Properties predicted by machine learning for materials that may not exist:

Co2Mn2OSe2F2 (I4/mmm); ML-DFT (r2SCAN); highest zone-center longitudinal optical phonon frequency 519 cm⁻¹